Estimates, from a fitted model

Columns: ML-estimated atomic volume [Å³]; ML-estimated bulk modulus [GPa]; ML-estimated energy of formation [eV/atom]
LuHo | 30.0 45 -0.10
LaO | 17.13 130 -3.1
ErSiP2 | 20.1 80 -1.0
KDy2Br7 | 33.6 16 -2.1
P2_1/c RuSmBa2O6 | 15.02 130 -2.7
InNa3Ba3P4 | 28.3 37 -0.9
Ca2CoPO6 | 11.10 140 -2.7
TaH5 | 7.29 57 0.09
Tl2As0.66S0.34C | 23.7 40 0.35
Cs2W2H4C4O15 | 13.70 22 -1.6
NdH8Na2P2O6 | 11.54 30 -1.6
KC3S3As3Hg | 23.8 13 0.06
As2Eu3Se8 | 26.2 42 -1.2
NiRb3O7 | 17.22 34 -1.0
CP3N4I7 | 31.1 11 0.02
CaRu2 | 17.86 150 -0.05
P-4n2 Al5Ni3 | 13.91 130 -0.57
HoNaH2S2O9 | 11.77 49 -2.1
SnGaBaH | 24.2 42 -0.54
IrH | 8.59 260 0.15
Al2Na6Se3S3 | 23.8 28 -1.4
Ta2Co6Sb2MoRh2 | 13.93 220 -0.28
BiTe9Br4N2Er3F2 | 28.7 27 -1.1
Zn3Te | 21.7 47 -0.21